{"compound": "BeCd₄S₅", "space_group": "No. 82", "system": "Y_Cd defect, growth conditions most conducive to defect formation", "method": "ML-r2SCAN with HSE06 band edges", "remark": "further charges may be stable", "formation energy with the Fermi level at midgap [eV]": 0.42}
{"compound": "BeCaTe₂", "space_group": "No. 6", "system": "Hᵢ defect", "method": "an ML model of the study of a defect (r2SCAN+rVV10, against HSE06's band edges)", "remark": "further charges may be stable", "E_form (mid-gap Fermi level, growth conditions favoring the defect) [eV]": 0.90}
{"compound": "PbTe (lead telluride)", "space_group": "No. 225", "system": "Bi_Pb defect, growth conditions most conducive to defect formation", "method": "ML-r2SCAN+rVV10 with HSE06 band edges", "remark": "further charges may be stable", "formation energy with the Fermi level at midgap [eV]": 0.03}
{"compound": "calcium metagermanate garnet", "system": "N_O defect, growth conditions most conducive to defect formation", "method": "ML-r2SCAN with HSE06 band edges", "remark": "further charges may be stable", "formation energy with the Fermi level at midgap [eV]": 2.85}
{"compound": "Al₃BN₄", "space_group": "No. 31", "system": "Hᵢ defect", "method": "an ML model of the study of a defect (r2SCAN, against HSE06's band edges)", "remark": "further charges may be stable", "E_form (mid-gap Fermi level, growth conditions favoring the defect) [eV]": 2.09}
{"compound": "TiCaN₂", "space_group": "No. 166", "system": "Caᵢ defect, growth conditions most conducive to defect formation", "method": "ML-r2SCAN with HSE06 band edges", "remark": "further charges may be stable", "formation energy with the Fermi level at midgap [eV]": 5.43}
{"compound": "stannite-type CZTS", "system": "Ni_Sn defect, growth conditions most conducive to defect formation", "method": "ML-r2SCAN with HSE06 band edges", "remark": "further charges may be stable", "formation energy with the Fermi level at midgap [eV]": 1.16}
{"compound": "ZnMnGa4Se8", "space_group": "P-4", "system": "Ga vacancy, in the growth that favours it most", "method": "ML-r2SCAN+rVV10 with HSE06 band edges", "remark": "further charges may be stable", "formation energy with the Fermi level at midgap [eV]": 1.82}